Estimated by a model fitted to DFT

Task: estimate the surrogate HSE06 result for a complex of an In_Zr substitution and a H interstitial in monoclinic ZrO2 [P21/c].
Answer: binding energy for In_Zr(0) + H_i(+1) → In_Zr–H_i(+1) 0.25 eV